Surrogate-model predictions for possibly hypothetical materials:

| Crystal | Symmetry | Method | Interband ε2 (0.5 eV) |
|---|---|---|---|
| MgLaCuGe | Pm-3m | ML-r2SCAN | 36.5 |
| Mg4Pd2Ga | R-3m | ML-r2SCAN | 83 |
| Al5InNi2Pd6 | P2_1/m | ML-r2SCAN+rVV10 | 77 |
| MgY4O6 | Cmcm | ML-r2SCAN | 11.9 |
| InZrRuRh | P4mm | ML-r2SCAN | 47 |
| SrAuAl2 | Cmcm | ML-r2SCAN | 39.8 |
| Sc5In4Pt15 | P2/m | ML-r2SCAN | 65 |
| Y3IrGa3SnGe | P-6 | ML-r2SCAN | 8.8 |
| Sr9Ge3N2 | P-3m1 | ML-r2SCAN | 12.4 |
| Zr4MnPd3 | P4/mmm | ML-r2SCAN | 80 |
| SrVMnN2 | I-4m2 | ML-r2SCAN | 18.8 |
| BaAg2Au | R3m | ML-r2SCAN | 47 |